Surrogate-model predictions

{"compound": "I-42d AgGaTe2(110) on P42/mnm GeO2(100)", "method": "ML-predicted r2SCAN+rVV10", "W_sep [J/m²]": 0.39}
{"compound": "HoRh(111)/SrF2(110) stack", "method": "ML-predicted r2SCAN+rVV10", "remark": "this method failed a lab check: work of separation", "W_sep [J/m²]": 1}
{"compound": "LaSn3(110)/Cu2ZnSiTe4(110) stack", "method": "ML-predicted r2SCAN+rVV10", "remark": "this method failed a lab check: work of separation", "W_sep [J/m²]": 1.06}
{"compound": "P63/mmc Hf(10-10) on Pbcn V2C(010)", "method": "ML-predicted r2SCAN+rVV10", "W_sep [J/m²]": 4.85}
{"compound": "R-3m SrNiF6(11-20) on Pnnm OsSb2(010)", "method": "ML-predicted r2SCAN+rVV10", "W_sep [J/m²]": 1.73}
{"compound": "interface between Au(111) and Ti-terminated CaTiO3(010)", "method": "ML-predicted r2SCAN+rVV10", "remark": "this method failed a lab check: a work of adhesion's change between two substrates", "W_sep [J/m²]": 0.81}
{"compound": "Ni3Si(110)/CuRhO2(11-20) stack", "method": "ML-predicted r2SCAN+rVV10", "remark": "this method failed a lab check: work of separation", "W_sep [J/m²]": 3.03}
{"compound": "CdBr2(0001) [4H polytype]/CaMg2N2(10-11) stack", "method": "ML-predicted r2SCAN+rVV10", "W_sep [J/m²]": 0.31}
{"compound": "ScGe(010)/CdF2(111) stack", "method": "ML-predicted r2SCAN+rVV10", "remark": "this method failed a lab check: work of separation", "W_sep [J/m²]": 1.38}
{"compound": "Cu3Al(001)/TiRu(100) stack", "method": "ML-predicted r2SCAN+rVV10", "W_sep [J/m²]": 3.75}
{"compound": "MgS(100)/BaGeF6(01-12) stack", "method": "ML-predicted r2SCAN+rVV10", "W_sep [J/m²]": 0.48}
{"compound": "Ir(110)/Nd2O2Se(01-11) stack", "method": "ML-predicted r2SCAN+rVV10", "remark": "this method failed a lab check: work of separation", "W_sep [J/m²]": 2.03}
{"compound": "P63/mcm Zr5Si3(10-10) on Pnma LaCrO3(100)", "method": "ML-predicted r2SCAN+rVV10", "remark": "this method failed a lab check: work of separation", "W_sep [J/m²]": 3.37}
{"compound": "Ni2B(101)/SiC2N4(110) stack", "method": "ML-predicted r2SCAN+rVV10", "remark": "this method failed a lab check: work of separation", "W_sep [J/m²]": 0.62}
{"compound": "hexagonal NbN(10-10)/NbPd3(101) stack", "method": "ML-predicted r2SCAN+rVV10", "W_sep [J/m²]": 3.54}
{"compound": "HgIn(01-12)/LaOF(100) stack", "method": "ML-predicted r2SCAN+rVV10", "remark": "this method failed a lab check: work of separation", "W_sep [J/m²]": 0.67}